Machine-learning estimates, not calculations

Calculations on the K(110)/KCl(001) (rock salt type) interface with surrogate r2SCAN+rVV10 (remark: this method failed a lab check: a work of adhesion's change between two substrates) yield an ideal work of separation (W_sep) of 0.2 J m⁻².

With surrogate r2SCAN+rVV10, we obtain for CsCl-type TbZn(100) on top of tetragonal La2O2Te(102) (remark: this method failed a lab check: work of separation) a separation work of 1.3 J m⁻².

With surrogate r2SCAN+rVV10, we obtain for orthorhombic ScGe2(010) on top of orthorhombic Cu3Sn(001) a separation work of 1.9 J m⁻².

Calculations on tetragonal Hf3Si2(110) on top of monoclinic NbTe2(20-1) with surrogate r2SCAN+rVV10 yield a separation work of 2.6 J m⁻².